Estimated by a model fitted to DFT

{"compound": "Cmce CoGe2(110) on P63/mmc Cr2AlC(10-10)", "method": "ML-predicted r2SCAN+rVV10", "ideal work of separation (W_sep) [J/m²]": 2.5}
{"compound": "film of antifluorite Mg2Si(111) on orthorhombic Sr2Nb2O7(010)", "method": "ML-predicted r2SCAN+rVV10", "ideal work of separation (W_sep) [J/m²]": 1}
{"compound": "film of bcc Nb(110) on orthorhombic Nb2B3(010)", "method": "ML-predicted r2SCAN+rVV10", "ideal work of separation (W_sep) [J/m²]": 4.1}
{"compound": "film of rhombohedral NaInSe2(10-14) on cubic Na2S(111)", "method": "ML-predicted r2SCAN+rVV10", "ideal work of separation (W_sep) [J/m²]": 0.4}
{"compound": "film of CrB-type NiB(111) on trigonal Sb2Te(0001)", "method": "ML-predicted r2SCAN+rVV10", "ideal work of separation (W_sep) [J/m²]": 1}
{"compound": "Fm-3m Ca(110) on P21/c LaTaO4(100)", "method": "ML-predicted r2SCAN+rVV10", "remark": "this method failed a lab check: work of separation", "ideal work of separation (W_sep) [J/m²]": 1.5}
{"compound": "film of orthorhombic Ag2BaSnS4(100) on monoclinic As2Te3(001)", "method": "ML-predicted r2SCAN+rVV10", "ideal work of separation (W_sep) [J/m²]": 0.3}
{"compound": "film of cubic Ge(100) on monoclinic NdS2(100)", "method": "ML-predicted r2SCAN+rVV10", "ideal work of separation (W_sep) [J/m²]": 1.1}
{"compound": "film of bcc Mo(110) on trigonal CaMg2Sb2(0001)", "method": "ML-predicted r2SCAN+rVV10", "remark": "this method failed a lab check: work of separation", "ideal work of separation (W_sep) [J/m²]": 1.8}
{"compound": "film of rock-salt CdO(100) on monoclinic ZnWO4(010)", "method": "ML-predicted r2SCAN+rVV10", "ideal work of separation (W_sep) [J/m²]": 1}
{"compound": "film of cubic AcH2(111) on trigonal Ta2C(01-11)", "method": "ML-predicted r2SCAN+rVV10", "ideal work of separation (W_sep) [J/m²]": 1.9}
{"compound": "film of tetragonal TiAlN2(110) [rock salt (100)] on cubic ScAl3(111)", "method": "ML-predicted r2SCAN+rVV10", "ideal work of separation (W_sep) [J/m²]": 1.6}
{"compound": "film of orthorhombic Pd2B(010) on tetragonal CuGaS2(101)", "method": "ML-predicted r2SCAN+rVV10", "remark": "this method failed a lab check: work of separation", "ideal work of separation (W_sep) [J/m²]": 1.7}
{"compound": "film of tetragonal Si3Ge(110) [diamond structure (100)] on spinel MgIn2S4(100)", "method": "ML-predicted r2SCAN+rVV10", "ideal work of separation (W_sep) [J/m²]": 1.6}
{"compound": "film of orthorhombic HfSi(001) on tetragonal TeO2(110)", "method": "ML-predicted r2SCAN+rVV10", "remark": "this method failed a lab check: work of separation", "ideal work of separation (W_sep) [J/m²]": 2}
{"compound": "P6/mmm YB2(10-11) on Pnma Sr2Si(001)", "method": "ML-predicted r2SCAN+rVV10", "remark": "this method failed a lab check: work of separation", "ideal work of separation (W_sep) [J/m²]": 1.3}
{"compound": "film of C15 LuIr2(111) on hexagonal WC(10-10)", "method": "ML-predicted r2SCAN+rVV10", "ideal work of separation (W_sep) [J/m²]": 4.2}
{"compound": "film of bcc Li(100) on TiSi2(001) (Fddd)", "method": "ML-predicted r2SCAN+rVV10", "ideal work of separation (W_sep) [J/m²]": 1.6}
{"compound": "TiAl(101)/ζ-Fe2N-structured V2C(110) interface", "method": "ML-predicted r2SCAN+rVV10", "remark": "this method has passed no lab check, and failed one on pairs that react", "separation work [J/m²]": 4}
{"compound": "film of trigonal TiSe2(0001) on rhombohedral Te4O9(0001)", "method": "ML-predicted r2SCAN+rVV10", "remark": "this method failed a lab check: work of separation", "ideal work of separation (W_sep) [J/m²]": 0.3}
{"compound": "film of CsCl-type NdCd(100) on FeB-type ZrGe(010)", "method": "ML-predicted r2SCAN+rVV10", "ideal work of separation (W_sep) [J/m²]": 2.5}
{"compound": "film of cubic ScS(100) on orthorhombic AlInN2(110) [wurtzite (10-10)]", "method": "ML-predicted r2SCAN+rVV10", "remark": "this method failed a lab check: work of separation", "ideal work of separation (W_sep) [J/m²]": 1.6}
{"compound": "film of rhombohedral CrBr3(0001) on hexagonal K3Sb(0001)", "method": "ML-predicted r2SCAN+rVV10", "ideal work of separation (W_sep) [J/m²]": 0.4}
{"compound": "film of monoclinic TaSe3(001) on cubic V3Sb(110)", "method": "ML-predicted r2SCAN+rVV10", "ideal work of separation (W_sep) [J/m²]": 3.3}